Approximate values from a learned model for materials that may not exist:

ML-r2SCANh gives C8H6N4 in P-1 an electronic contribution to the dielectric constant of 3.0.
ML-r2SCAN predicts that SrYCuTeS2 in Cmcm has a clamped-ion permittivity ε_∞ computed with the r2SCAN functional of 6.4.
ML-r2SCAN gives K4BaSi3O9 in Ama2 a clamped-ion permittivity ε_∞ computed with the r2SCAN functional of 2.6.
ML-HSE06 predicts that KBS2 in R-3c has an electronic contribution to the dielectric constant of 3.3.